Machine-learning estimates, not calculations

Formula; Symmetry; System; Functional; Remark; Result
β-Si3N4; P63/m; Zn on Si's site next to a vacancy of Si; estimated HSE; shallow levels aren't counted; (5-/6-) charge transition level below the CBM 1.63 eV
beta-Ga2O3; C2/m; Ti on Ga's site next to interstitial H; ML-predicted HSE; shallow levels aren't counted; (2+/1+) charge transition level below the CBM 1.06 eV